{"formula": "BaRh4Si4", "sg": "I4/m", "xc": "ML-r2SCAN", "shear modulus [GPa]": 51}
{"formula": "Y2Cr2O7", "sg": "I41/a", "xc": "ML-r²SCAN+U", "shear modulus [GPa]": 102}
{"formula": "TiTaW3", "sg": "Cm", "xc": "ML-r2SCAN", "shear modulus [GPa]": 88}
{"formula": "Li2GeBe13Se16", "sg": "I-42m", "xc": "ML-r2SCAN", "shear modulus [GPa]": 44.6}